Rough figures, taken from calculations and perturbed at random.

Applied to interstitial Br at the GaAs/Ge(110) interface (sheet concentration of 1.46×10¹⁴ atoms/cm²) (remark: another sort of site lies lower), approximate HSE06 gives the E_seg (from bulk Ge) as about -0.31 eV.
The value we adopt for the approximate r²SCAN bulk-to-interface segregation energy ΔE_seg (GaN bulk reference) of Ga- or In-site Sc at the In0.25Ga0.75N-on-GaN(0001) interface (sheet concentration of 0.95×10¹⁴ atoms/cm²) (remark: a nearly equal site gives another shift) is about -0.06 eV.
For a system consisting of interstitial F at the Si0.5Ge0.5/Ge(001) interface (sheet concentration of 1.55×10¹⁴ atoms/cm²) (remark: the alloy is an ordered stand-in), the approximate HSE06 bulk-to-interface segregation energy ΔE_seg (Si0.5Ge0.5 bulk reference) is 0.0 eV.
The E_seg (from bulk Si) obtained with approximate r²SCAN for Al substituting for Ge or Si at the Si0.5Ge0.5/Si(110) heterointerface (sheet concentration of 1.19×10¹⁴ atoms/cm²) (remark: the alloy is an ordered stand-in) is -0.30 eV.
The approximate r²SCAN E_seg (from bulk Si) for Cl_i at the Ge/Si(110) heterointerface (sheet concentration of 0.8×10¹⁴ atoms/cm²) (remark: another sort of site lies lower) is -0.26 eV.
Approximate r²SCAN | Ge on (110) Si with B substitution for either Ge or Si at the interface (sheet concentration of 1.59×10¹⁴ atoms/cm²) | E_seg (from bulk Ge) | about 0.15 eV
